Learned estimates of DFT results for known or invented materials (not simulated directly).

At the ML-r²SCAN+rVV10 with HSE06 band edges level, N on Te's site in CdZnTe2 (space group I-42d) (remark: further charges may be stable) shows an ε(0/−1) − E_v of 0.04 eV. At the ML-r²SCAN+rVV10 level, a Re (0001) contact to 1L PbI2 shows a W_ad (unrelaxed) of 0.68 J m-2. According to ML-r²SCAN+U+rVV10, the (001) surface of W3CrO12 (space group P-1) has a valence band maximum below the vacuum level of 8.48 eV. According to ML-r²SCAN+rVV10 with HSE06 band edges, the YB6 (110)/Cu2CdSnTe4 (001) contact (remark: this method failed a lab check) has a Schottky barrier height for electrons of 0.18 eV. At the ML-r2SCAN level, Ca2Ga3Fe2SiNi2 (space group Fmm2) shows a predicted energy gap of 0.00 eV. At the ML-r2SCAN level, a NbAl3 contact on In2AsP (001) shows an interfacial energy γ of 1.07 J m-2. At the ML-HSE06 + SOC level, InAs/Zn0.1875Cd0.8125Se0.9375Te0.0625, pseudomorphic on GaSb(001) (remark: this method failed a lab check) shows a valence band lineup (InAs measured from Zn0.1875Cd0.8125Se0.9375Te0.0625) of 0.66 eV. According to ML-r2SCAN, Pt5Cr6As (space group R-3m) has a ħω_p of 2.36 eV.